Machine-learning estimates for possibly hypothetical materials

ML-r²SCAN gives the (101) surface of ZrFeNb (space group Pnma) an adsorption energy of H by r2SCAN of -1.12 eV.